| Compound | Symmetry | Case | Functional | Result |
|---|---|---|---|---|
| tetragonal Ca$_2$Zr$_2$ScTi$_4$Au | I$\bar{4}$ | - | ML-r2SCAN | density of states at the Fermi level 0.87 per eV per atom |
| rhombohedral Hg$_2$Te$_3$ | R$\bar{3}$c | - | ML-r2SCAN | width of the energy range where the principal components of Re ε differ in sign 0.000 eV |
| hexagonal CaAl$_9$SnO$_{15}$(BO$_3$) | P6$_3$/m | neutral Ca vacancy, Ca-rich limit | ML-r2SCAN | ΔM$_{net}$ 2.19 μB |
| tetragonal Ca$_2$RuAuC | P4/mmm | - | ML-r2SCAN | width of the energy range where the principal components of Re ε differ in sign 0.005 eV |